Estimates, from a fitted model

For each compound: ML-estimated static dielectric constant; ML-estimated total thermal conductivity [W/(m K)]
La2Si1.01Zr0.99O7, 17 2.0
SrSiTeO6, 9 5.2
Pb6Ga2SO12, 25 1.1
Cd3Sr4BaGe4O16, 11 1.8
Cd4RbP3, 17 1.9
NaZnAsO4, 6.7 2.7
Ti0.2375P0.0125Zr0.25Hf0.25Sn0.25O2, 26 2.9
Al2O6SrZr, 17 4.8
MgAs2H4O4, 5.7 2.1
TiCo12O20, 18 9
NbLaSiO6, 23 2.5
NbMnLa2AsO5, 31 2.3
CoCd2Si2O7, 9 2.9
CoK2Br4, 5.7 1.0
AgCr5O8, 11 5.6
Au2MnF8, 5.5 1.2
Cd2ZnTeO6, 14 3.1
TiMgN3, 19 7.5
CuTa2ZrO8, 30 2.5
ZrCuSr3O6, 16 1.7
Ca0.62Sr0.38MnO3, 37 2.5
As3Ga2H6C2NO11, 6.4 1.3
GaTiTaO6, 36 3.9
RbAl4O10, 6.5 4.6
Ba4H3O2N2Cl, 14 1.2
KH6TaO6, 8 1.0
ScBS3 [Pnma], 14 4.9
Gd2GeO4, 15 2.0
La2C3O9 [I213], 9 2.7
Nd2SrO4, 22 1.9
SrClI [Pnma], 9 0.76
SrZr(GeO3)3, 10 2.2